Estimated by a model fitted to DFT

ThN (110) (Fm-3m)/BaAg5 (0001) (P6/mmm) / ML-r2SCAN+rVV10 / work of separation 1.8 J/m^2
Cu2O (110) (Pn-3m)/Rb2PbCl6 (110) (Fm-3m) / ML-r2SCAN+rVV10 / work of separation 1.13 J/m^2
FeNi (001) (P4/mmm)/SiS2 (110) (Ibam) / ML-r2SCAN+rVV10 (remark: this method failed a lab check: work of separation) / work of separation 1.11 J/m^2
Ti2N (110) (P42/mnm)/ZnF2 (110) (P42/mnm) / ML-r2SCAN+rVV10 (remark: this method failed a lab check: work of separation) / work of separation 2.42 J/m^2
Ta (110) on rutile-structured SiO2 (100) / ML-r2SCAN+rVV10 (remark: this method failed a lab check: a work of adhesion's change between two substrates) / work of separation 1.37 J/m^2
Pm-3m RuAl(100) on P6322 Ni3N(0001) / ML-r2SCAN+rVV10 / work of separation 4.5 J/m^2
Ru (0001) (P63/mmc)/Bi4Se3 (0001) (R-3m) / ML-r2SCAN+rVV10 / work of separation 2.26 J/m^2
YGe (001) (Cmcm)/Cs2O (10-14) (R-3m) / ML-r2SCAN+rVV10 (remark: this method failed a lab check: work of separation) / work of separation 1.19 J/m^2
Pd7Se4 (100) (P21212)/Cr2O3 (01-12) (R-3c) / ML-r2SCAN+rVV10 (remark: this method failed a lab check: work of separation) / work of separation 1.29 J/m^2
Pm-3m ScAl3(100) on Im-3m Ir3Ge7(100) / ML-r2SCAN+rVV10 / work of separation 2.61 J/m^2
Pt (111) on VSi2 (11−21) / ML-r2SCAN+rVV10 (remark: this method has passed no lab check, and failed one on pairs that react) / work of separation 4.64 J/m^2
F-43m ZnSe(110) on P-3m1 Ba3MgNb2O9(0001) / ML-r2SCAN+rVV10 / work of separation 0.52 J/m^2
P4/nmm ZrS(001) on P42/nmc Zn3P2(001) / ML-r2SCAN+rVV10 (remark: this method failed a lab check: work of separation) / work of separation 0.52 J/m^2
Ni2Si (001) (Pnma)/PrMg (111) (Pm-3m) / ML-r2SCAN+rVV10 / work of separation 3.35 J/m^2
Pnma ZrPtGe(001) on Pnma SnS(100) / ML-r2SCAN+rVV10 (remark: this method failed a lab check: work of separation) / work of separation 1.16 J/m^2
PtSn2 (111) (Fm-3m)/LaBr3 (10-10) (P63/m) / ML-r2SCAN+rVV10 (remark: this method failed a lab check: work of separation) / work of separation 0.35 J/m^2
Fm-3m VN(100) on R-3m SnSb2Te4(0001) / ML-r2SCAN+rVV10 (remark: this method failed a lab check: work of separation) / work of separation 0.56 J/m^2
Cu3Au (110) (Pm-3m)/Co (111) (Fm-3m) / ML-r2SCAN+rVV10 / work of separation 2.99 J/m^2
YGa2 (10-11) (P6/mmm)/MoP (10-11) (P-6m2) / ML-r2SCAN+rVV10 / work of separation 2.66 J/m^2
Pd13Te3 (100) (Fd-3m)/KH (100) (Fm-3m) / ML-r2SCAN+rVV10 (remark: this method failed a lab check: work of separation) / work of separation 1.23 J/m^2
LaSe (100) (Fm-3m)/TaO2 (100) (P42/mnm) / ML-r2SCAN+rVV10 / work of separation 1.12 J/m^2
NbPd3 (101) (I4/mmm)/Si2N2O (110) (Cmc21) / ML-r2SCAN+rVV10 (remark: this method failed a lab check: work of separation) / work of separation 3.14 J/m^2
Nb6C5 (110) (C2/m)/Rh (100) (Fm-3m) / ML-r2SCAN+rVV10 / work of separation 4.36 J/m^2
Cmcm ScGe(010) on I41/amd Sn(101) / ML-r2SCAN+rVV10 / work of separation 1.42 J/m^2